La3AsS3 (R3c), substitutional N impurity at the S site, in the growth that favours it most by ML-r2SCAN+rVV10 with HSE06 band edges (remark: further charges may be stable) → energy of defect formation with the Fermi level at the gap centre 1.37 eV
amorphous silicon scandium magnesium oxide (Sc/(Si+Sc+Mg) = 0.2, Mg/(Si+Sc+Mg) = 0.07) by an ML model of a learned potential → specific mass 2.47 g/cc
Cu3NbLaCa6N7 (P3) by ML-r2SCAN, quasi-harmonic to first order → direction-averaged linear expansion coefficient αL(300 K) computed with the r2SCAN functional 10.4 ppm/°C
TiHfGeO6 (P2_1/c) by ML-r2SCAN → K0 207 GPa
WBi2InAlBaO10 (Pm) by ML-r2SCAN → K0 95 GPa
InAs/Al0.375Ga0.625As0.375Sb0.625 interface on GaSb(001) by ML-HSE06 with spin–orbit coupling (remark: this method failed a lab check) → VBO (InAs relative to Al0.375Ga0.625As0.375Sb0.625) -0.34 eV
SrGaO4B (Pbam) by ML-r2SCAN → average electron effective mass 0.48 mₑ
InPt4Ba2As3 (P-4m2) by ML-r2SCAN (remark: without LO-TO splitting) → maximum zone-center phonon frequency (no LO-TO splitting) 203 1/cm
amorphous Cu-Zr-W (27 at.% Zr and 19 at.% W, balance Cu) by ML-r2SCAN (remark: a learned potential made the glass) → ΔE_form 0.10 eV per atom
C2H6Br2STe (P2_1/c) by ML-r2SCAN+rVV10 → hole effective mass 2.23 mₑ
In3Sc3N2O2Cl20 (P-1) by ML-r2SCAN → ion-clamped dielectric constant (r²SCAN) 2.97
P42/nmc Zn3P2(100) on C2/c Bi2Se3O10(100) by ML-r2SCAN+rVV10 (remark: this method failed a lab check) → work of separation W_sep 0.68 J/m^2
Na3Mn2CoTe6 (C2/m) by ML-r2SCAN+rVV10 → formation enthalpy -0.61 eV per atom
amorphous S-Sb-Te (26 at.% Sb and 15 at.% Te, balance S) by an ML model of a learned potential → specific mass 4.14 g/cc
PtSb2 (Pa-3), Pt and Sb on each other's sites, charge: 0 by ML-r2SCAN → close anti-site pair energy 3.77 eV
Cr8Mg8Sr7RaH32 (P-1) by ML-HSE06 → estimated band gap Eg 1.79 eV